Calculated results with some random noise added

{"compound": "InGaAs2", "space_group": "P-4m2", "system": "Pt migration by the interstitial mechanism, ordered zinc-blende, charge 0", "method": "approximate r²SCAN", "E_mig for 3D diffusion [eV]": 0.87}
{"compound": "diamond-cubic Ge", "space_group": "Fd-3m", "system": "S on Ge's site next to Si on Ge's site", "method": "approximate HSE", "pair binding energy (positive = bound) for (S_{Ge}–Si_{Ge}) (q = 0) from S_{Ge} (q = 0) + Si_{Ge} (q = 0) [eV]": 0.14}